At the ML-r²SCAN+rVV10 level, TbAgSb₂O₅ [P2₁/c] shows a volume of 16 Å³ per atom. At the ML-r²SCAN+rVV10 level, C₁₆H₁₃Br₂P [P-1] shows a volume of 11 Å³ per atom. According to ML-r²SCAN, CsNaMgTeOF₈ [Cmc2₁] has a volume of 16 Å³ per atom. According to ML-OFR2, CoPt₂ [Immm] has a volume of 14 Å³ per atom.